a-B₂O₃-Ta₂O₅ (molar ratio 85:15) | ML-r2SCAN+rVV10 (remark: a learned potential made the glass) | mean bond length 1.534 Å
CsSmCdSO₂ in P2₁ | ML-r2SCAN+rVV10 (remark: 4f moments left out) | magnetic moment 0.000 μB/atom
MgZn3O4 in Pmn21 | ML-DFT-r2SCAN | mean longitudinal polar phonon 72.8 meV
MgCoHfN3 in Imm2 | ML-DFT-HSE06 | estimated least direct gap 1.62 eV
AgBi₅As₄O₁₈ in Cm | ML-DFT-r2SCAN | longitudinal sound speed 3.80 km/s
Zr₂Rh₃In in P3̄m1 | ML-DFT-r2SCAN | lowest plasma frequency 3.11 eV
Nd6Pd13C4 in Im-3m | ML-DFT-r2SCAN | Young's modulus 122 GPa
GdZn₃ in R3̄m | ML-DFT-r2SCAN | reflectance (550 nm) 56.8 %